Machine-learning estimates, not calculations

Q: What does surrogate HSE06 give for Sc on Al's site next to interstitial Cl in theta-Al2O3 (space group C2/m) (remark: shallow levels aren't counted)?
A: The E_CBM - E(2+/+) is 6.32 eV.

Q: What does ML-estimated HSE06 give for a complex of a boron-for-zinc substitution and a tungsten-for-gallium substitution in monoclinic IGZO (InGaZnO4) (space group P2/m, monoclinic) (ordered arrangement of the alloy atoms) (remark: shallow levels aren't counted)?
A: The E_CBM - E(4+/3+) is 1.14 eV.